Estimated by a model fitted to DFT

With ML-estimated r²SCAN+rVV10, we obtain for V3Ge(100) on a V5Si3(100) substrate a work of separation W_sep of 5.02 J/m^2.
With ML-estimated r²SCAN+rVV10, we obtain for P21/m NbSe3(001) on Cmcm Al2TiO5(010) (remark: this method failed a lab check: work of separation) a work of separation W_sep of 0.68 J/m^2.